| Formula | Functional | Remark | Formation energy [eV/atom] |
|---|---|---|---|
| glassy Ge–Sb–Te–S (7 at.% Ge, 5 at.% Sb, 22 at.% Te and 66 at.% S) | ML-r2SCAN+rVV10 | a learned potential made the glass | 0.02 |
| glassy Ag–Ge–Sb–Te (12 at.% Ag, 31 at.% Ge, 9 at.% Sb and 48 at.% Te) | ML-r2SCAN+rVV10 | a learned potential made the glass | 0.06 |
| amorphous Ge31Ga35Te34 | ML-r2SCAN+rVV10 | a learned potential made the glass | -0.09 |
| glassy NbTiTaSiOx (Nb:Ti:Ta:Si = 50:27:18:5) | ML-r2SCAN+rVV10 | a learned potential made the glass | -2.99 |